Estimated by a model fitted to DFT

| Crystal | Space group | Case | Functional | Remark | Result |
|---|---|---|---|---|---|
| monoclinic ZrO2 | - | Cl_O-Nb_Zr complex | estimated HSE06 | shallow levels aren't counted | +2/+1 thermodynamic level (from VBM) 3.41 eV |
| theta-Al2O3 | - | Sr_Al-W_Al pair | ML-estimated HSE06 | shallow levels aren't counted | depth of the 0/-1 level below the CBM 1.61 eV |
| 4H-SiC | P63mc | Be_Si-Cl_i complex | ML-predicted HSE06 | shallow levels aren't counted | transition level above valence band (+1/0) 0.34 eV |
| silicon | - | Si interstitial beside an extra, interstitial Mn atom | surrogate HSE06 | - | binding energy of the 0 complex 2.36 eV |
| wurtzite GaN | - | Zn_Ga-Ni_i complex | estimated HSE06 | - | binding energy (positive if they attract) (between neutral defects) 2.49 eV |
| hexagonal La2O3 | - | Y on the La sublattice in the first coordination shell of one Ca atom in place of a host La atom | surrogate HSE06 | shallow levels aren't counted | E(+1/0) − E_VBM 0.63 eV |
| zinc-blende GaAs | - | Mg_Ga substitution next to Zr on the Ga site | ML-predicted HSE06 | - | neutral-state association energy 1.65 eV |
| ZnTe | - | Re_i^+3, zinc-blende | estimated r2SCAN | - | kinetic barrier to long-range diffusion 1.35 eV |
| alpha-quartz SiO2 | - | complex of a Cu_Si substitution and Y at a Si site | estimated HSE06 | - | binding energy (positive if they attract) (Cu_Si(0) + Y_Si(+1) → Cu_Si–Y_Si(+1)) 2.23 eV |
| HfZrO4 | Pc | Be_Hf-H_i complex, an ordered alloy | surrogate HSE06 | shallow levels aren't counted | ε(+2/+1) referenced to the valence band edge 0.62 eV |
| GaSb | F-43m | F interstitial carrying total charge -1, zinc-blende | ML-estimated r2SCAN | - | migration barrier 0.91 eV |
| wurtzite AlN | - | vacancy on the Al site beside Br in place of one N atom | ML-estimated HSE06 | shallow levels aren't counted | thermodynamic 0/-1 level above the valence band 2.65 eV |
| YF3 | Pnma | 0 state of mobile interstitial Pt, orthorhombic | estimated r2SCAN | - | migration enthalpy 1.1 eV |
| zinc-blende SiGe | F-43m | Y on the Ge site paired with Zn in place of one Si atom, an ordered alloy | ML-predicted HSE06 | shallow levels aren't counted | location of ε(-1/-2) above the valence band edge 0.95 eV |
| polar orthorhombic HfO2 | - | phosphorus at a hafnium site paired with tin in place of one hafnium atom | estimated HSE06 | - | energy lowering upon pairing, P_Hf(+1) + Sn_Hf(0) → P_Hf–Sn_Hf(+1) 0.36 eV |
| α-SnO | P4/nmm | first-neighbour pair formed by Fe at an interstitial site and the N-on-O substitution | estimated HSE06 | - | binding energy (positive if they attract) (N_O(-1) + Fe_i(+2) → N_O–Fe_i(+1)) 0.94 eV |